Estimates, from a fitted model

# ML-estimated thermal conductivity k [W m⁻¹ K⁻¹]; ML-estimated indentation hardness [HV]; ML-estimated temperature of fusion [K]; ML-estimated Debye temperature [K]; ML-estimated bulk modulus K [gigapascals]
Na2CeP5O15 2.7, 627, 1163, 447, 54
ZrBr4 0.9, 74, 593, 127, 11
Pr3Co5O12 4.9, 1214, 1866, 462, 160
Zn2Ge 21, 370, 789, 321, 71
KSc0.9Ga0.1O2 3.9, 504, 1917, 551, 110
Zr0.7Ti0.3O2 3.5, 940, 2287, 575, 160
CuCo0.32Ge1.68S4 1.7, 341, 991, 296, 45
Si3CoP4 11, 972, 1419, 586, 110
CaCdSi 2.6, 367, 1304, 344, 60
SrFCaAsS3 (P4/nmm) 1.0, 188, 1195, 286, 41
FeMnO3 6.5, 925, 1671, 532, 180
Mg2Ge0.72Si0.28 (Fm-3m) 3.8, 535, 1350, 497, 54
Cs4TeO5 0.72, 197, 1044, 176, 34
Bi4Si3Te12 0.75, 117, 873, 158, 31
Tl2Ag2GeBi2Se7 0.27, 101, 831, 143, 32
Ba0.6Sr0.4F2 3.4, 134, 1568, 308, 59
AlAg2GaSe4 (I-4) 0.67, 213, 1169, 205, 55
AgAl5S8 2.3, 366, 1459, 341, 52
NbNiSn 6.7, 562, 1543, 322, 150
MgH4NClO5 1.5, 37.7, 504, 334, 21
SrFeGe2S6 1.2, 294, 1199, 269, 41
Ga2Mg3O12Si3 (Ia-3d) 4.1, 1497, 1897, 696, 160
CsLi5Te3 1.6, 133, 1177, 217, 21
Cd4Se6Sn 1.3, 161, 1169, 176, 35